ML-DFT-r2SCAN gives orthorhombic ScWAs3 (space group #57) a shear modulus of 68 GPa. ML-r2SCAN with HSE06 band edges gives a Ni2Ga3 contact to AlSb (001) (remark: this method failed a lab check) a barrier height ΦBn of 0.9 eV. ML-r2SCAN+rVV10 gives a neutral vacancy on the Ge sublattice in rhombohedral Sb2GeS4 (space group #166) (Ge-rich) an E_form of 0.5 eV. ML-DFT-HSE06 gives trigonal Na3SrYIn2Cl12 (space group #163) an estimated electronic band gap of 3.6 eV. ML-r2SCAN+rVV10 with HSE06 band edges gives a F-for-Se substitution in orthorhombic yttrium sesquiselenide (Y2Se3) (space group #70) (remark: further charges may be stable) an acceptor level (0/−) above Ev of 2.3 eV. ML-r2SCAN+rVV10 with HSE06 band edges predicts that the AlInN2 (010) [wurtzite (10-10)]/Sr3GeO (010) interface has a barrier height for holes going from AlInN2 to Sr3GeO of -2.1 eV. ML-r2SCAN+rVV10 predicts that the Cu2As4Se3Br2 bilayer (remark: this method failed a lab check) has a work of separation of 0.31 J/m^2. ML-r2SCAN+rVV10 predicts that Rb2KTe3 (space group Pbam) has a lattice contribution to the thermal conductivity at 300 K (directional average, single isotope per element, r2SCAN + BTE) of 0.5 W m⁻¹ K⁻¹.